However they are worded, all statements below give machine-learned estimates of the named method's results, not calculations or measurements. Some random noise has been added.

Question: For a defect pair of Re at the Hf position and Pd in an interstitial position (Re_Hf–Pdᵢ) in monoclinic ordered Hf₀.₅Zr₀.₅O₂ (Pc, ordered arrangement of the alloy atoms), what is the binding energy Eb (energy cost of separating the pair) for neutral pair from neutral constituents in ML-HSE? Answer: 4.44 eV.
Applied to nitrogen replacing oxygen neighboring a zinc interstitial in hexagonal La<sub>2</sub>O<sub>3</sub>, ML-HSE gives the binding energy E<sub>b</sub> for neutral pair from neutral constituents (isolated defects minus complex) as about 4.10 eV.
Modelling a layer of Ir(111) on a substrate of OsB2(210) (ruthenium diboride structure) with 0.83 ML of boron sandwiched between them (remark: not checked against measurements) with ML-r²SCAN, one finds that the relaxed separation energy per unit area is 3.2 J/m^2.
Property: pair binding energy (positive = bound) for neutral defects; system: the Cl$_{i}$–Ni$_{Zn}$ center in zincblende zinc monosulfide; ML-HSE value: 3.1 eV.
Density functional theory with ML-r²SCAN puts the segregation energy for one sulfur atom in an interstitial position at the buried interface of Lu-covered Si(110) (remark: an idealized interface) at -4.8 eV.
The short answer is that the ML-r²SCAN segregation energy for the O_i defect at an interface site in the WSi2/Si(100) stack (remark: an idealized interface) is -0.34 eV.
For the segregation energy (minimum dopant energy over interface sites minus its energy within the semiconductor) for chromium at an interstitial site at the buried interface of TiRh3 (relaxed from COD 1537861)-covered Si(100) (remark: an idealized interface), the ML-r²SCAN value is -1.2 eV.
For F_As–Sc_B in cubic BAs (F-43m, no. 216), ML-HSE gives the binding energy for neutral pair from neutral constituents (positive means attraction) as about 3.1 eV.
The binding energy (positive if they attract) (between neutral defects) obtained with ML-HSE for interstitial Mn next to interstitial Pd in alpha-SnO (P4/nmm) is 0.1 eV.
Using ML-HSE, we find that the binding energy (positive if they attract) (between neutral defects) for a defect pair of C incorporated on the Ti sublattice and S incorporated on the O sublattice in anatase titanium dioxide (I41/amd, #141) is 1.22 eV.
Note on the bromine–molybdenum complex (Br(Ge)–Mo(Ge)) in diamond-cubic Ge (Fd-3m): pairing energy for neutral defects (energy cost of separating the pair) with ML-HSE is 1.3 eV.
